Surrogate-model predictions

With ML-estimated r2SCAN+rVV10, we obtain for F-43m ZnS(110) on P42/mnm CoF2(100) a separation work of 0.29 J/m^2. Calculations on I4/mcm Zr2Si(211) on Fm-3m Au(111) with ML-estimated r2SCAN+rVV10 yield a separation work of 3.14 J/m^2. Calculations on a film of TaAs2 (20-1) on Co2MnGa (110) with ML-estimated r2SCAN+rVV10 yield a separation work of 2.73 J/m^2. Calculations on P6/mmm LaCu2(10-11) on Pnma PdSi(111) with ML-estimated r2SCAN+rVV10 yield a separation work of 2.74 J/m^2. Calculations on a film of CaS (100) on KCl (100) with ML-estimated r2SCAN+rVV10 yield a separation work of 0.26 J/m^2. With ML-estimated r2SCAN+rVV10, we obtain for a film of NbAs2 (001) on GaAs (110) (remark: this method failed a lab check: work of separation) a separation work of 1.72 J/m^2. Calculations on Cmcm V2B3(010) on Pnma Nb2C(100) with ML-estimated r2SCAN+rVV10 yield a separation work of 4.82 J/m^2. With ML-estimated r2SCAN+rVV10, we obtain for a film of PdAs2 (110) on AlInAs2 (100) [zincblende (110)] (remark: this method failed a lab check: work of separation) a separation work of 1.43 J/m^2. With ML-estimated r2SCAN+rVV10, we obtain for a film of Sn (110) on Ni3Se2 (10-11) a separation work of 1.21 J/m^2. With ML-estimated r2SCAN+rVV10, we obtain for a film of SrPd2 (100) on AgBr (100) (remark: this method failed a lab check: work of separation) a separation work of 1.71 J/m^2. Calculations on a film of CaF2 (111) on Ba2MgWO6 (111) with ML-estimated r2SCAN+rVV10 yield a separation work of 0.71 J/m^2. With ML-estimated r2SCAN+rVV10, we obtain for a film of ZrC (100) on Sc5Si3 (0001) a separation work of 2.04 J/m^2. With ML-estimated r2SCAN+rVV10, we obtain for a film of SiC (110) (F-43m) on InGaSb2 (112) [zincblende (110)] a separation work of 1.47 J/m^2. Calculations on a film of TiAl3 (001) on SrNbO3 (010) with ML-estimated r2SCAN+rVV10 yield a separation work of 2.54 J/m^2. Calculations on a film of NbO (100) on ZrRu (110) with ML-estimated r2SCAN+rVV10 yield a separation work of 3.76 J/m^2. With ML-estimated r2SCAN+rVV10, we obtain for a film of KAgO (101) on Ba2MgWO6 (111) a separation work of 0.91 J/m^2. Calculations on a film of Po (100) on HoTl (110) with ML-estimated r2SCAN+rVV10 yield a separation work of 1.49 J/m^2. Calculations on a film of InS (100) on CuInS2 (110) with ML-estimated r2SCAN+rVV10 yield a separation work of 0.64 J/m^2. With ML-estimated r2SCAN+rVV10, we obtain for a film of Ta3B2 (100) on Ni3P (110) a separation work of 4.08 J/m^2. Calculations on a film of MoP (0001) on SnSe2 (0001) with ML-estimated r2SCAN+rVV10 (remark: this method failed a lab check: work of separation) yield a separation work of 3.52 J/m^2. Calculations on a film of Ga (001) on BaO (100) with ML-estimated r2SCAN+rVV10 (remark: this method failed a lab check: work of separation) yield a separation work of 0.82 J/m^2. Calculations on a film of Ni2Ge (101) on Sr3GaN3 (10-11) with ML-estimated r2SCAN+rVV10 (remark: this method failed a lab check: work of separation) yield a separation work of 1.55 J/m^2. With ML-estimated r2SCAN+rVV10, we obtain for a film of LaRh (010) on Ni (100) a separation work of 2.85 J/m^2. With ML-estimated r2SCAN+rVV10, we obtain for I41/amd Sn(101) on P6/mmm LaZn5(10-10) a separation work of 1.94 J/m^2.